| formula | space group | system | theory | remark | result |
|---|---|---|---|---|---|
| Sb | I4$_{1}$/amd | dilute Cu impurity | ML-r2SCAN | - | dissolution energy from the elemental solute 0.58 eV |
| Zr4FePd | P4/mcc | - | ML-r2SCAN | - | intrinsic resistivity at 300 K 139 uOhm cm |
| zinc-blende BN(110) deposited on stannite-type Ag$_{2}$ZnSnS$_{4}$(110), lattice match 2 | - | - | ML-r2SCAN+rVV10 | this method failed a lab check | work of separation per unit area 0.51 J m⁻² |
| RuSb contact on H-terminated diamond(111) | - | - | ML-r2SCAN | - | specific interfacial energy -0.24 J m⁻² |
| bcc Cr | - | - | ML-r2SCAN | - | average linear thermal expansivity at T = 300 K 11.1 ppm/°C |
| Br$_{2}$Zr | R3m | - | ML-r2SCAN+rVV10 | - | isotopically pure average lattice thermal conductivity at 300 K (r2SCAN, BTE) 16.1 W/(m·K) |
| Ge$_{16}$Te$_{29}$Se$_{55}$ glass | - | - | ML-r2SCAN with HSE06's shift | a learned potential made the glass; this method failed a lab check | estimated optical gap E$_{opt}$ from Tauc extrapolation 1.12 eV |
| cubic NaCl(110) on cubic ThO$_{2}$(110) | - | - | ML-r2SCAN+rVV10 with HSE06 band edges | - | VBO (NaCl − ThO$_{2}$) -0.61 eV |
| RbCdClF2 | P4mm | - | ML-r2SCAN | - | electronic dielectric permittivity ε$_{el}$ (r2SCAN meta-GGA) 2.52 |
| rhombohedral CaCN$_{2}$(01$\bar{1}$2) on orthorhombic YF$_{3}$(101) | - | - | ML-r2SCAN+rVV10 with HSE06 band edges | - | VBO (CaCN$_{2}$ − YF$_{3}$) 4.95 eV |
| AlSeI | Pnma | B on Al's site | an ML model of the study of a defect (r2SCAN+rVV10, against HSE06's band edges, with one trapped carrier's self-interaction removed) | further charges may be stable | mid-gap defect formation energy in the most favourable chemical-potential limit 0.89 eV |
| YAsS4 | I41/acd | Ge on Y's site, in the growth that favours it most | ML-r2SCAN+rVV10 with HSE06 band edges | further charges may be stable | energy of defect formation with the Fermi level at the gap centre 1.24 eV |